- PuS in Fm-3m, neutral S vacancy, S-rich: ML-r²SCAN+rVV10 defect formation enthalpy ΔH_f 5.14 eV
- Fe2SeO6 in P42/mnm, neutral O vacancy, O-rich: ML-DFT-r2SCAN defect formation enthalpy ΔH_f 2.04 eV
- TiMnAlSe4 in F-43m, neutral Se vacancy, Se-rich: ML-DFT-r2SCAN defect formation enthalpy ΔH_f 3.26 eV
- C9H16O4 in P-1, neutral C vacancy, C-rich: ML-DFT-r2SCAN defect formation enthalpy ΔH_f 0.43 eV
- YRu2 in P63/mmc, neutral Ru vacancy, Ru-rich: ML-DFT-r2SCAN defect formation enthalpy ΔH_f 1.69 eV
- MgGaAl6 in Amm2, neutral Mg vacancy, Mg-rich: ML-DFT-r2SCAN defect formation enthalpy ΔH_f 0.64 eV
- YTi2N in Cmmm, neutral Y vacancy, Y-rich: ML-DFT-r2SCAN defect formation enthalpy ΔH_f 3.59 eV
- Nb2Ru3Cu2 in Cmmm, neutral Cu vacancy, Cu-rich: ML-DFT-r2SCAN defect formation enthalpy ΔH_f 1.28 eV
- Bi3O2S3 in I4/mmm, neutral S vacancy, S-rich: ML-r²SCAN+rVV10 defect formation enthalpy ΔH_f 0.80 eV
- LiZr3Zn2N in Fd-3m, neutral Li vacancy, Li-rich: ML-DFT-r2SCAN defect formation enthalpy ΔH_f 1.31 eV
- Y2GaFeO6 in P2_1/c, neutral O vacancy, O-rich: ML-r²SCAN+U defect formation enthalpy ΔH_f 5.17 eV
- PbLaPaO2 in I4mm, neutral O vacancy, O-rich: ML-DFT-r2SCAN defect formation enthalpy ΔH_f 6.47 eV
- Na2CuBi in Cmcm, neutral Cu vacancy, Cu-rich: ML-DFT-r2SCAN defect formation enthalpy ΔH_f 0.43 eV
- Pd3IrTe4 in P-3m1, neutral Te vacancy, Te-rich: ML-DFT-r2SCAN defect formation enthalpy ΔH_f 1.71 eV
- GdZnSi3 in Cmmm, neutral Si vacancy, Si-rich: ML-DFT-r2SCAN defect formation enthalpy ΔH_f 0.24 eV
- Sc3Se4 in I-43d, neutral Sc vacancy, Sc-rich: ML-r²SCAN+rVV10 defect formation enthalpy ΔH_f 0.45 eV
- Cu5ZnGe in C2/c, neutral Ge vacancy, Ge-rich: ML-DFT-r2SCAN defect formation enthalpy ΔH_f 1.07 eV
- Cu2ZnSnSe2S2 in Pmn21, neutral Cu vacancy, Cu-rich: ML-r²SCAN+rVV10 defect formation enthalpy ΔH_f 0.43 eV
- BaSr3Sn4O12 in Pm, neutral O vacancy, O-rich: ML-DFT-r2SCAN defect formation enthalpy ΔH_f 4.59 eV
- V2WO8 in Cm, neutral O vacancy, O-rich: ML-DFT-r2SCAN defect formation enthalpy ΔH_f 1.41 eV
- GdNi2PO7 in P1, neutral Gd vacancy, Gd-rich: ML-r²SCAN+U defect formation enthalpy ΔH_f 13.35 eV
- Cs2GaBTe5 in P-1, neutral Cs vacancy, Cs-rich: ML-DFT-r2SCAN defect formation enthalpy ΔH_f 3.44 eV
- MgNi6Ru5 in Cmmm, neutral Ni vacancy, Ni-rich: ML-DFT-r2SCAN defect formation enthalpy ΔH_f 1.57 eV
- Sr2Pt6SiB in R-3m, neutral Si vacancy, Si-rich: ML-DFT-r2SCAN defect formation enthalpy ΔH_f 2.73 eV